Surrogate-model predictions

## HfZrO4 (Pc), Se migration by the interstitial mechanism, ordered ferroelectric, charge +2
ML-predicted HSE06 results
migration barrier: 1.53 eV

## MgO (Fm-3m), N migration by the interstitial mechanism, rock-salt, charge -3
surrogate HSE06 results
migration barrier: 2.1 eV

## CaF2 (Fm-3m), Ge migration by the interstitial mechanism, fluorite-type, charge +4
estimated r2SCAN results
migration barrier: 2.39 eV

## θ-aluminium oxide, Iᵢ diffusion, singly negative
estimated r2SCAN results
migration barrier: 1.01 eV

## rock-salt titanium(IV) carbide, vacancy-mediated Te diffusion on the C sublattice
surrogate r2SCAN results
migration barrier: 5.49 eV

## ZnTe (zinc telluride), Moᵢ diffusion, singly positive
ML-estimated r2SCAN results
migration barrier: 0.99 eV

## bixbyite indium sesquioxide, Niᵢ diffusion, net charge +4
ML-predicted HSE06 results
migration barrier: 1.44 eV

## GaAs (F-43m), O migration by the vacancy mechanism, zinc-blende, on As's site, paired with a vacancy of As, charge -2
ML-predicted HSE06 results
migration barrier: 2.76 eV

## Si (elemental silicon), vacancy-mediated Ta diffusion on the Si sublattice, net charge 0
estimated HSE06 results
migration barrier: 2.37 eV

## CdTe (cadmium(II) telluride), vacancy-mediated F diffusion on the Te sublattice, triply positive
ML-HSE06 results
migration barrier: 1.36 eV

## InP (indium monophosphide), Wᵢ diffusion, singly positive
ML-predicted r2SCAN results
migration barrier: 1.03 eV

## monoclinic zirconium oxide, Ruᵢ diffusion, triply positive
ML-predicted r2SCAN results
migration barrier: 3.23 eV